Output of a DFT surrogate:

When IrTe2/1L MoSe2 is calculated with ML-r²SCAN+rVV10 with HSE06 band edges (remark: this method failed a lab check), the Schottky barrier to the conduction band is 1.0 eV.
When AuAl2 (111)/1L antimonene is calculated with ML-r²SCAN+rVV10 with HSE06 band edges (remark: this method failed a lab check), the Schottky barrier to the conduction band is 0.7 eV.
When monolayer HfSe2 on Tl(10-10) is calculated with ML-r²SCAN+rVV10 with HSE06 band edges (remark: this method failed a lab check), the Schottky barrier to the conduction band is 0.2 eV.
When monolayer MoSSe (Se side down) on Au(100) is calculated with ML-r²SCAN+rVV10 with HSE06 band edges (remark: this method failed a lab check), the Schottky barrier to the conduction band is 0.9 eV.
We ran ML-r²SCAN+rVV10 with HSE06 band edges on Td-WTe2/1L h-BN (remark: this method failed a lab check) and found that its Schottky barrier to the conduction band is 3.5 eV.
When Ta (111)/1L WSSe (S side down) is calculated with ML-r²SCAN+rVV10 with HSE06 band edges (remark: this method failed a lab check), the Schottky barrier to the conduction band is 0.7 eV.
We ran ML-r²SCAN+rVV10 with HSE06 band edges on Mg (0001)/1L MoSe2 (remark: this method failed a lab check) and found that its Schottky barrier to the conduction band is 0.5 eV.
When Au (111)/1L GeSe is calculated with ML-r²SCAN+rVV10 with HSE06 band edges (remark: this method failed a lab check), the Schottky barrier to the conduction band is 1.2 eV.
When Pd (110)/1L SnS2 is calculated with ML-r²SCAN+rVV10 with HSE06 band edges (remark: this method failed a lab check), the Schottky barrier to the conduction band is 0.4 eV.
We ran ML-r²SCAN+rVV10 with HSE06 band edges on Al (110)/1L α-In2Se3 (octahedral In down) (remark: this method failed a lab check) and found that its Schottky barrier to the conduction band is -0.3 eV.
When PtTe/1L BiOCl is calculated with ML-r²SCAN+rVV10 with HSE06 band edges (remark: this method failed a lab check), the Schottky barrier to the conduction band is 0.1 eV.
We ran ML-r²SCAN+rVV10 with HSE06 band edges on CoSi2 (111)/1L SnSe (remark: this method failed a lab check) and found that its Schottky barrier to the conduction band is 1.0 eV.
We ran ML-r²SCAN+rVV10 with HSE06 band edges on V (110)/1L HfSe2 (remark: this method failed a lab check) and found that its Schottky barrier to the conduction band is 0.3 eV.
We ran ML-r²SCAN+rVV10 with HSE06 band edges on monolayer PtTe2 on Cd(10-10) (remark: this method failed a lab check) and found that its Schottky barrier to the conduction band is 0.7 eV.
When PtTe2/1L MoSe2 is calculated with ML-r²SCAN+rVV10 with HSE06 band edges (remark: this method failed a lab check), the Schottky barrier to the conduction band is 0.6 eV.
We ran ML-r²SCAN+rVV10 with HSE06 band edges on monolayer SnO on RuAl(110) (remark: this method failed a lab check) and found that its Schottky barrier to the conduction band is 1.9 eV.
We ran ML-r²SCAN+rVV10 with HSE06 band edges on In (001)/1L phosphorene (remark: this method failed a lab check) and found that its Schottky barrier to the conduction band is 0.3 eV.
We ran ML-r²SCAN+rVV10 with HSE06 band edges on monolayer BiOBr on Ca2N (remark: this method failed a lab check) and found that its Schottky barrier to the conduction band is -0.7 eV.
When VN (100)/1L HfS2 is calculated with ML-r²SCAN+rVV10 with HSE06 band edges (remark: this method failed a lab check), the Schottky barrier to the conduction band is 0.3 eV.
When ZrSiTe/1L MoSe2 is calculated with ML-r²SCAN+rVV10 with HSE06 band edges (remark: this method failed a lab check), the Schottky barrier to the conduction band is 1.2 eV.
We ran ML-r²SCAN+rVV10 with HSE06 band edges on V (110)/1L Bi2Te3 (remark: this method failed a lab check) and found that its Schottky barrier to the conduction band is -0.6 eV.
When ZrC (100)/1L GaS is calculated with ML-r²SCAN+rVV10 with HSE06 band edges (remark: this method failed a lab check), the Schottky barrier to the conduction band is 0.4 eV.
When TiN (110)/1L ZrNCl is calculated with ML-r²SCAN+rVV10 with HSE06 band edges (remark: this method failed a lab check), the Schottky barrier to the conduction band is -0.2 eV.
We ran ML-r²SCAN+rVV10 with HSE06 band edges on graphite/1L TiS3 (remark: this method failed a lab check) and found that its Schottky barrier to the conduction band is 0.3 eV.
When monolayer SnSe2 on TaC(100) is calculated with ML-r²SCAN+rVV10 with HSE06 band edges (remark: this method failed a lab check), the Schottky barrier to the conduction band is 0.0 eV.
We ran ML-r²SCAN+rVV10 with HSE06 band edges on monolayer PdSe2 on Pt(111) (remark: this method failed a lab check) and found that its Schottky barrier to the conduction band is 1.0 eV.
We ran ML-r²SCAN+rVV10 with HSE06 band edges on monolayer GaS on Tl(10-10) (remark: this method failed a lab check) and found that its Schottky barrier to the conduction band is 0.4 eV.
We ran ML-r²SCAN+rVV10 with HSE06 band edges on Sb (01-12)/1L MoSi2N4 (remark: this method failed a lab check) and found that its Schottky barrier to the conduction band is 0.5 eV.
When monolayer GeSe on Rh(100) is calculated with ML-r²SCAN+rVV10 with HSE06 band edges (remark: this method failed a lab check), the Schottky barrier to the conduction band is 0.6 eV.
We ran ML-r²SCAN+rVV10 with HSE06 band edges on monolayer phosphorene on Pd(100) (remark: this method failed a lab check) and found that its Schottky barrier to the conduction band is 0.5 eV.
When Rh (100)/1L MoSSe (Se side down) is calculated with ML-r²SCAN+rVV10 with HSE06 band edges (remark: this method failed a lab check), the Schottky barrier to the conduction band is 1.0 eV.
When monolayer WS2 on Ag(111) is calculated with ML-r²SCAN+rVV10 with HSE06 band edges (remark: this method failed a lab check), the Schottky barrier to the conduction band is 0.4 eV.